Estimates from a network trained on simulations for materials that may not exist (not simulated directly).

Ca<sub>2</sub>ScTcO<sub>6</sub>(112) (space group P2<sub>1</sub>/c) by ML-RPBE => RPBE adsorption energy of CO -0.80 eV
IrGa(011) (space group Pnma) by ML-RPBE => RPBE ΔE<sub>ads</sub>(*O) 1.11 eV
Hf<sub>2</sub>B<sub>3</sub>In(11-20) (space group P6<sub>3</sub>mc) by ML-RPBE => RPBE ΔE<sub>ads</sub>(*H) -0.83 eV
Ag<sub>3</sub>MnAl<sub>4</sub>(001) (space group Pmmm) by ML-RPBE => RPBE adsorption energy of CH<sub>3</sub> 0.93 eV
V<sub>3</sub>Au<sub>5</sub>(01-12) (space group R3m) by ML-RPBE => RPBE ΔE<sub>ads</sub>(*O) -1.07 eV
Sr3ZnSi2 (space group P21/c), (10-2) surface by ML-DFT (r2SCAN) => adsorption energy E<sub>ads</sub> of H at the r2SCAN level -0.48 eV
Ni<sub>8</sub>Zn<sub>36</sub>Ga<sub>5</sub>(100) (space group P-43m) by ML-RPBE => RPBE ΔE<sub>ads</sub>(*H) -0.09 eV
YPdSb2 (space group P4/nmm), (001) surface by ML-RPBE => RPBE ΔE<sub>ads</sub>(*H) 0.14 eV
Li2ScTiS4 (space group P2/m), (110) surface by ML-DFT (r2SCAN) => adsorption energy E<sub>ads</sub> of H at the r2SCAN level 0.50 eV
MgGa<sub>2</sub>O<sub>4</sub> (magnesium gallium oxide) (space group P2<sub>1</sub>), (001) facet by an ML model of the study of adsorption in HSE06+D4 (starting from r²SCAN's structures) => oxygen adsorption energy E<sub>ads</sub> at the HSE06-D4 level 3.18 eV
Ba<sub>7</sub>Ta<sub>2</sub>O<sub>12</sub>(10-10) (space group R32) by ML-RPBE => RPBE adsorption energy of H<sub>2</sub>O -0.79 eV
CrSi<sub>2</sub> (chromium disilicide) (space group Cmcm), (130) facet by ML-BEEF-vdW, on RPBE's structures => BEEF-vdW hydrogen adsorption energy E<sub>ads</sub> -0.17 eV
Cd<sub>4</sub>ZnTe<sub>5</sub>(11-20) (space group R3m) by ML-DFT (r2SCAN) => adsorption energy E<sub>ads</sub> of F at the r2SCAN level 0.57 eV
In14BiSb (space group Amm2), (100) surface by ML-BEEF-vdW, on RPBE's structures => BEEF-vdW hydrogen adsorption energy E<sub>ads</sub> 0.51 eV
Pd<sub>2</sub>GaAl(112) (space group I4/mmm) by ML-DFT (r2SCAN) => E<sub>ads</sub> of CO (r2SCAN) -0.75 eV
Fe6Ir2PdPt3 (space group R3m), (11-20) surface by ML-RPBE => RPBE ΔE<sub>ads</sub>(*H) -0.50 eV
Mg<sub>6</sub>ZnIn<sub>2</sub>(20-21) (space group P-62m) by ML-DFT (r2SCAN) => E<sub>ads</sub> of H<sub>2</sub>O (r2SCAN) -0.77 eV
Zr4Sc4PtRh7 (space group R3m), (0001) surface by ML-RPBE => RPBE ΔE<sub>ads</sub>(*H) -0.47 eV
Ta<sub>5</sub>MoCrC<sub>5</sub>(001) (space group P4/nmm) by ML-BEEF-vdW, on RPBE's structures => CO adsorption energy (BEEF-vdW) -0.92 eV
Zr<sub>5</sub>Pd<sub>5</sub>Cu<sub>2</sub>Ag<sub>8</sub>(010) (space group P2/c) by ML-RPBE => RPBE ΔE<sub>ads</sub>(*H) -0.33 eV
Rh2InGa (space group P4/mmm), (112) surface by ML-DFT (r2SCAN) => adsorption energy E<sub>ads</sub> of O at the r2SCAN level 0.71 eV
KHf<sub>2</sub>N<sub>3</sub>(100) (space group Cmcm) by ML-RPBE => RPBE adsorption energy of OH 0.02 eV
MgSbNbO<sub>6</sub>(001) (space group P-42<sub>1</sub>m) by ML-RPBE => RPBE ΔE<sub>ads</sub>(*H) -0.28 eV
BaSr<sub>3</sub>Zn<sub>3</sub>(0001) (space group R-3m) by ML-BEEF-vdW, on RPBE's structures => BEEF-vdW hydrogen adsorption energy E<sub>ads</sub> -0.44 eV
HfTi<sub>3</sub>Ge<sub>4</sub>(011) (space group Pmmn) by ML-RPBE => RPBE ΔE<sub>ads</sub>(*C) 2.22 eV
La3Ni2B2P3 (space group I4/mmm), (116) surface by ML-RPBE => RPBE ΔE<sub>ads</sub>(*Cl) -2.12 eV
HfO<sub>2</sub> (hafnium dioxide) (space group P2<sub>1</sub>/c), (010) facet by an ML model of the study of adsorption in HSE06+D4 (starting from r²SCAN's structures) => E<sub>ads</sub> of H<sub>2</sub>O (HSE06+D4) -1.22 eV
AgS(0001) (space group R-3m) by an ML model of the study of adsorption in HSE06 (starting from r²SCAN's structures) => H adsorption energy (HSE06) 0.12 eV
MnNiGe(10-10) (space group P6<sub>3</sub>/mmc) by ML-RPBE => RPBE ΔE<sub>ads</sub>(*O) 0.00 eV
Ba<sub>6</sub>PbGeO<sub>2</sub>(10-14) (space group R32) by ML-RPBE => RPBE ΔE<sub>ads</sub>(*N) 0.04 eV
ZrGe<sub>2</sub> (zirconium digermanide) (space group Fd-3m), (111) facet by an ML model of the study of adsorption in HSE06 (starting from r²SCAN's structures) => HSE06 adsorption energy of OH -0.86 eV
Au2SbS2 (space group C2/m), (11-2) surface by an ML model of the study of adsorption in HSE06+D4 (starting from r²SCAN's structures) => E<sub>ads</sub> of H<sub>2</sub>O (HSE06+D4) -0.63 eV